Estimates, from a fitted model

# ML-estimated fundamental band gap [eV]; ML-estimated bulk modulus B [GPa]; ML-estimated thermal conductivity [W/(m K)]; ML-estimated mean atomic volume [Å^3]
Zr$_{0.15}$Ti$_{0.85}$Se$_{2}$ 0.09, 39.3, 2.73, 22
SrHf0.42Ti0.58O3 3.39, 158, 4.93, 12.7
SbInPbSe$_{4}$ 0.95, 33.2, 0.52, 27
RuSe0.195S1.755 1.28, 182, 12.8, 15.0
SrGeAs$_{2}$O$_{8}$ 4.70, 71, 3.57, 13.1
Zr$_{4}$Tl$_{2}$O$_{9}$ 3.46, 96, 2.27, 15.0
KNa$_{2}$As 1.02, 24.0, 1.48, 26
Nd2MnSe4 1.49, 63, 1.36, 25
BaSiAg$_{2}$S$_{4}$ 2.40, 49.6, 0.54, 23
Sc$_{3}$TaO$_{7}$ 4.56, 171, 2.30, 11.6
SrAlSnH (P3m1) 0.54, 40.1, 3.83, 23
Cs2AgBi0.66Sb0.34Br6 (Fm-3m) 2.14, 23.4, 0.340, 36
K4Cu3Bi9S17 0.73, 39.5, 0.67, 25
AlC$_{2}$H$_{6}$SeBr$_{3}$ 3.60, 8.8, 1.13, 17.3
Na$_{6}$ZnS$_{4}$ 3.44, 33.5, 2.39, 22
K2NiSnSe4 1.06, 20.9, 0.92, 28
CdAl$_{4}$Sb$_{4}$Se 1.63, 56, 5.6, 29
RbH21PS3N7 4.57, 12.3, 1.50, 11.0
CuIN 2.72, 22.2, 2.06, 25
In$_{2}$SnS$_{3}$ 1.19, 42.6, 2.45, 23
ZrTeS 0.68, 35.1, 3.45, 26
Ba$_{3}$Pt$_{2}$S$_{4}$ 1.10, 60, 1.24, 26
CdAs$_{2}$S$_{4}$ 2.15, 23.9, 1.27, 23
Ca$_{0.9}$Ba$_{0.1}$PdP$_{2}$O$_{7}$ 2.42, 64, 3.06, 12.8
Li$_{6}$La$_{3}$YbS$_{9}$ 2.28, 56, 1.56, 20
Zn$_{0.94}$Cd$_{0.06}$O 3.05, 137, 15.8, 12.3
ZrTa2Sn3F20 4.73, 30.7, 0.70, 14.5
Eu2S4O11 3.01, 30.6, 2.75, 14.7
Rb2Gd4Cu3.88Cs0.12S9 2.03, 53, 1.06, 22
Tl$_{0.92}$SeGe$_{0.08}$ 1.02, 24.1, 0.322, 29
Al$_{3.89}$C$_{2.61}$N$_{0.39}$ 2.19, 173, 11.3, 11.2
Hg2H6C6IN9 (Pnma) 4.03, 11.5, 1.24, 14.8